crystal & space group & functional & imaginary part of the interband dielectric function at 3 eV \\
\hline
monoclinic Au3Pt4Mg2 & C2/m, #12 & ML-r2SCAN & 11.4 \\